Values estimated by a neural network for materials that may not exist

We ran ML-r2SCAN on Nb5Ge2As in I4/mcm, no. 140 and found that its Drude plasma energy ħΩ_p is 3.99 eV.